Machine-learning estimates, not calculations

## copper gallium sulfide (110) on a cubic copper(I) iodide (110) substrate
surrogate r2SCAN+rVV10 results
separation work: 0.2 J/m²

## TiGa3(101) on a Nb5Te4(110) substrate
surrogate r2SCAN+rVV10 results
separation work: 1.4 J/m²

## lanthanum dihydride (110) on a zinc aluminate (110) substrate
surrogate r2SCAN+rVV10 results
remark: this method failed a lab check: work of separation
separation work: 1.5 J/m²

## I4/mcm W5Si3(110) on Imm2 Cu2GeTe3(121)
surrogate r2SCAN+rVV10 results
separation work: 2.4 J/m²

## SrPd2(111) on an AlTi4N3(0001) substrate
surrogate r2SCAN+rVV10 results
separation work: 2.6 J/m²

## nickel(110) on a ruthenium diantimonide (010) substrate
surrogate r2SCAN+rVV10 results
remark: this method failed a lab check: work of separation
separation work: 2.4 J/m²

## niobium ditelluride (10-1) on a LaCd(111) substrate
surrogate r2SCAN+rVV10 results
separation work: 1.6 J/m²

## ZrMo2(111) on a Nb2Se(100) substrate
surrogate r2SCAN+rVV10 results
separation work: 3.1 J/m²

## Ni5Ge3(100) on a MgPd(110) substrate
surrogate r2SCAN+rVV10 results
separation work: 2.7 J/m²

## tetragonal barium titanate (100) on a potassium peroxide (110) substrate
surrogate r2SCAN+rVV10 results
separation work: 1.4 J/m²

## aluminum(110) on a Hf5Ge3(10-11) substrate
surrogate r2SCAN+rVV10 results
separation work: 2.8 J/m²

## copper(100) on a strontium(10-11) substrate
surrogate r2SCAN+rVV10 results
separation work: 1.9 J/m²

## Pm-3m YB6(110) on F-43m ScNiSb(110)
surrogate r2SCAN+rVV10 results
remark: this method failed a lab check: work of separation
separation work: 2.9 J/m²

## P6/mmm SrPd5(0001) on Pm-3m HoMg(110)
surrogate r2SCAN+rVV10 results
separation work: 4.1 J/m²

## strontium pyroniobate (010) on a tetragonal barium titanate (210) substrate
surrogate r2SCAN+rVV10 results
separation work: 1.1 J/m²

## cubic niobium nitride (100) on an YNiSb(100) substrate
surrogate r2SCAN+rVV10 results
remark: this method failed a lab check: work of separation
separation work: 1.9 J/m²

## NbPd3(001) on a SrSi6N8(010) substrate
surrogate r2SCAN+rVV10 results
remark: this method failed a lab check: work of separation
separation work: 2.9 J/m²

## niobium-tin(100) on a LaZn5(10-10) substrate
surrogate r2SCAN+rVV10 results
separation work: 3.1 J/m²

## vanadium dihydride (110) on a barium fluoride (111) substrate
surrogate r2SCAN+rVV10 results
remark: this method failed a lab check: work of separation
separation work: 0.8 J/m²

## TmIn3(100) on an Ag3Sn(001) substrate
surrogate r2SCAN+rVV10 results
separation work: 1.7 J/m²

## tungsten diboride (0001) on a strontium metatantalate (100) substrate
surrogate r2SCAN+rVV10 results
remark: this method failed a lab check: work of separation
separation work: 1.7 J/m²

## LaPd3(111) on a zinc(0001) substrate
surrogate r2SCAN+rVV10 results
separation work: 2.1 J/m²

## niobium diantimonide (10-1) on a Cu3Al(100) substrate
surrogate r2SCAN+rVV10 results
separation work: 1.5 J/m²

## iron platinum (001) on a magnesium ditelluride (100) substrate
surrogate r2SCAN+rVV10 results
remark: this method failed a lab check: work of separation
separation work: 2.2 J/m²